Predictions of a model fitted to DFT for materials that may not exist (not calculations):

Calculations on Cu3NbSe4 (space group P-43m) with ML-r²SCAN+rVV10 yield a highest zone-center longitudinal optical phonon frequency of 326 cm-1.
Calculations on B₂Sn₂O₇ (space group P2₁/c) with ML-DFT-r2SCAN yield a highest zone-center longitudinal optical phonon frequency of 1465 cm-1.
With ML-r²SCAN+rVV10, we obtain for Cd₃SSe₂ (space group Fdd2) a highest zone-center longitudinal optical phonon frequency of 289 cm-1.
With ML-DFT-r2SCAN, we obtain for RuAg₂CaF₈ (space group P2/m) a highest zone-center longitudinal optical phonon frequency of 619 cm-1.
Calculations on Na₃PO₄ (space group Pnma) with ML-DFT-r2SCAN yield a highest zone-center longitudinal optical phonon frequency of 1117 cm-1.
Calculations on Yb₂LiCl₅ (space group C2/c) with ML-r²SCAN+rVV10 yield a highest zone-center longitudinal optical phonon frequency of 327 cm-1.
Calculations on GaBiF₆ (space group R3̄) with ML-DFT-r2SCAN yield a highest zone-center longitudinal optical phonon frequency of 582 cm-1.
With ML-r²SCAN+rVV10, we obtain for CuZnTl₂Cs₃Br₈ (space group Pnma) a highest zone-center longitudinal optical phonon frequency of 230 cm-1.
With ML-r²SCAN+U, we obtain for V₂SrO₆ (space group C2/c) a highest zone-center longitudinal optical phonon frequency of 1042 cm-1.
With ML-DFT-r2SCAN, we obtain for BeSrF₄ (space group P4/mmm) a highest zone-center longitudinal optical phonon frequency of 935 cm-1.
Calculations on NiCl₂ (space group R3̄m) with ML-r²SCAN+U+rVV10 yield a highest zone-center longitudinal optical phonon frequency of 303 cm-1.
With ML-DFT-r2SCAN, we obtain for Sn2ClF3 (space group P213) a highest zone-center longitudinal optical phonon frequency of 461 cm-1.
Calculations on ThBa₂GeO₆ (space group P6₃/mmc) with ML-DFT-r2SCAN yield a highest zone-center longitudinal optical phonon frequency of 762 cm-1.
Calculations on SrPbOS2 (space group P212121) with ML-DFT-r2SCAN yield a highest zone-center longitudinal optical phonon frequency of 659 cm-1.
Calculations on BaF3 (space group P6/mmm) with ML-DFT-r2SCAN yield a highest zone-center longitudinal optical phonon frequency of 433 cm-1.
With ML-r²SCAN+rVV10, we obtain for Al₃GaSb₄ (space group P4̄3m) a highest zone-center longitudinal optical phonon frequency of 334 cm-1.
With ML-r²SCAN+rVV10, we obtain for GaLiI₃ (space group P2₁/m) a highest zone-center longitudinal optical phonon frequency of 287 cm-1.
Calculations on PdAuSeO6 (space group C2/c) with ML-DFT-r2SCAN yield a highest zone-center longitudinal optical phonon frequency of 679 cm-1.
Calculations on Ac₂BaSi₃O₁₀ (space group P2₁/m) with ML-DFT-r2SCAN yield a highest zone-center longitudinal optical phonon frequency of 1084 cm-1.
With ML-r²SCAN+U, we obtain for Cr2TiGaO6 (space group P1) a highest zone-center longitudinal optical phonon frequency of 715 cm-1.
With ML-r²SCAN+rVV10, we obtain for CdYNaSe₃ (space group Cmcm) a highest zone-center longitudinal optical phonon frequency of 239 cm-1.
Calculations on Co₈ZrSrAs₄O₂₂ (space group C2/c) with ML-r²SCAN+U yield a highest zone-center longitudinal optical phonon frequency of 850 cm-1.
With ML-DFT-r2SCAN, we obtain for Zn₂Sb₂S₇ (space group C2) a highest zone-center longitudinal optical phonon frequency of 404 cm-1.
Calculations on FeHfSbO6 (space group P42nm) with ML-r²SCAN+U yield a highest zone-center longitudinal optical phonon frequency of 771 cm-1.